Machine-learning estimates, not calculations

At the ML-predicted r2SCAN+rVV10 level, a Sn(101) [I4₁/amd]/ScB₂(11-20) [P6/mmm] junction shows a work of interfacial separation of 2.3 J/m². At the ML-predicted r2SCAN+rVV10 level, P63/mmc La(0001) on P63/mmc Mg(10-10) shows a work of interfacial separation of 1.7 J/m².